Machine-learning estimates, not calculations

a cubic cesium (110)/orthorhombic strontium indate (001) stack was studied in surrogate r²SCAN+rVV10 (remark: this method failed a lab check: work of separation), where its work of separation (WoS) equals 0.68 J m-2.
Within surrogate r²SCAN+rVV10, Pm-3m PrCd(100) on R-3m CuRhO2(01-12) (remark: this method failed a lab check: work of separation) is found to have a work of separation (WoS) of 3.78 J m-2.
Within surrogate r²SCAN+rVV10, a cubic Nb3Al2C (100)/tetragonal pentatungsten trisilicide (110) stack is found to have a work of separation (WoS) of 4.4 J m-2.
Within surrogate r²SCAN+rVV10, P63/mmc Ti3Al(0001) on Pm-3m Sr3SnO(110) is found to have a work of separation (WoS) of 1.28 J m-2.